Estimated by a model fitted to DFT

orthorhombic Ta5B6(010) on a cubic BAs(110) substrate / ML-predicted r2SCAN+rVV10 (remark: this method failed a lab check: work of separation) / work of separation: 3.11 J/m²
monoclinic Pt3Si(11-1) on a cubic SiGe(110) substrate / ML-predicted r2SCAN+rVV10 (remark: this method failed a lab check: work of separation) / work of separation: 2.94 J/m²